## Ba2CoUO6 (Fm-3m, no. 225)
ML-r2SCAN+U results
electron effective mass m*: 14.3 m0

## K3AgF6 (P21/c, no. 14)
ML-r2SCAN results
electron effective mass m*: 15.1 m0

## CsPrO2 (R-3m, no. 166)
ML-r2SCAN results
electron effective mass m*: 0.53 m0

## KSbSe2 (C2/c, no. 15)
ML-r2SCAN+rVV10 results
electron effective mass m*: 0.51 m0